SrMg<sub>5</sub>Cu<sub>2</sub> in #71, neutral Sr-site vacancy, Sr-rich conditions | ML-r2SCAN meta-GGA | E<sub>form</sub> 2.4 eV
glassy 82Y<sub>2</sub>O<sub>3</sub>-18Nb<sub>2</sub>O<sub>5</sub> (mol%) | ML-r2SCAN+rVV10 (remark: a learned potential made the glass) | E 112 GPa
NaHfNi4H9 in P-4, (001) surface | ML-RPBE | ΔE_H (RPBE) 0.0 eV
SrZr<sub>0.25</sub>Sn<sub>0.75</sub>O<sub>3</sub>/BaZrO<sub>3</sub> heterojunction on KTaO<sub>3</sub>(001) | an ML model of a dielectric-dependent hybrid + SOC (remark: this method failed a lab check) | ΔE<sub>v</sub> (SrZr<sub>0.25</sub>Sn<sub>0.75</sub>O<sub>3</sub> relative to BaZrO<sub>3</sub>) -0.3 eV